ML-r2SCAN meta-GGA predicts that Nb6CN5 (C2/m, monoclinic) has a longitudinal sound velocity of 8.18 km s⁻¹. ML-r2SCAN meta-GGA predicts that CaYPtSi2 (I-4m2, tetragonal) has a longitudinal sound velocity of 5.17 km s⁻¹. ML-r2SCAN meta-GGA predicts that BaSrSn3 (P4_2/mcm, tetragonal) has a longitudinal sound velocity of 3.21 km s⁻¹. ML-r2SCAN meta-GGA predicts that Ca2Pd3Ga4Al (P-4m2) has a longitudinal sound velocity of 4.40 km s⁻¹. ML-r2SCAN meta-GGA predicts that YRh2Al (I41/amd) has a longitudinal sound velocity of 5.15 km s⁻¹. ML-r2SCAN meta-GGA predicts that GaCu8Ag3Au12 (Cm, monoclinic) has a longitudinal sound velocity of 3.50 km s⁻¹. ML-r2SCAN meta-GGA predicts that Ag2ZrTe2Se (C2/m, monoclinic) has a longitudinal sound velocity of 3.01 km s⁻¹. ML-r²SCAN+rVV10 predicts that BaCaTiS4 (P21/m) has a longitudinal sound velocity of 4.15 km s⁻¹.